Surrogate-model predictions

[ML-estimated HSE06] α-quartz GeO2 in P3121, nearest-neighbour pair of the Sn_Ge substitutional defect and Al at a site normally held by Ge (remark: shallow levels aren't counted): 0/-1 level below the conduction band minimum = 3.85 eV
[surrogate HSE06] HfZrO4 in Pc, substitutional La on the Hf site paired with a vacancy left by a missing Zr atom at nearest-neighbour distance, an ordered alloy (remark: shallow levels aren't counted): distance of the 0/-1 level below the conduction band = 4.51 eV
[surrogate HSE06] wurtzite GaN in P63mc, Mg on Ga's site next to Re on Ga's site (remark: shallow levels aren't counted): transition level below conduction band (+1/0) = 1.18 eV
[ML-estimated HSE06] 4H-SiC, Sb replacing a C atom beside substitutional P on the C sublattice (remark: shallow levels aren't counted): transition level below conduction band (+2/0) = 0.13 eV
[surrogate HSE06] monoclinic ZrO2, In_Zr-N_O complex (remark: shallow levels aren't counted): depth of the +3/+2 level below the CBM = 3.45 eV
[ML-HSE06] monoclinic HfO2, first-neighbour pair formed by one C atom in place of a host O atom and interstitial Fe (remark: shallow levels aren't counted): -1/-2 thermodynamic level below the CBM = 1.24 eV
[ML-estimated HSE06] β-Si3N4, yttrium substituting for silicon next to zirconium substituting for silicon (remark: shallow levels aren't counted): transition level below conduction band (+1/0) = 5.46 eV
[ML-HSE06] hexagonal La2O3, nearest-neighbor pair of a W atom occupying a La site and O in place of one La atom (remark: shallow levels aren't counted): -3/-4 transition level relative to the CBM (downward) = 1.1 eV